Estimates from a network trained on simulations for real and hypothetical materials (not first-principles results):

When Ag2Ni3Al (P4/mmm) is calculated with ML-r²SCAN, the imaginary part of the dielectric constant due to interband transitions at 1.25 eV is 26.1. We ran ML-r²SCAN on LaY2SnC (P4/mmm) and found that its imaginary part of the dielectric constant due to interband transitions at 1.25 eV is 15.8. When orthorhombic Zr3NbRh2 (Cmmm) is calculated with ML-r²SCAN, the imaginary part of the dielectric constant due to interband transitions at 1.25 eV is 43.6. When hexagonal V2GaB (P63/mmc) is calculated with ML-r²SCAN, the imaginary part of the dielectric constant due to interband transitions at 1.25 eV is 25.1. When tetragonal Ti5FeIn2 (I4/mmm) is calculated with ML-r²SCAN, the imaginary part of the dielectric constant due to interband transitions at 1.25 eV is 30.8. When tetragonal Au4AlS4 (I-42m) is calculated with ML-r²SCAN+rVV10, the imaginary part of the dielectric constant due to interband transitions at 1.25 eV is 2.67. When BaNb3Te3 (P21/m) is calculated with ML-r²SCAN+rVV10, the imaginary part of the dielectric constant due to interband transitions at 1.25 eV is 7.9. When orthorhombic Ra2InSb2 (Cmc21) is calculated with ML-r²SCAN+rVV10, the imaginary part of the dielectric constant due to interband transitions at 1.25 eV is 4.99.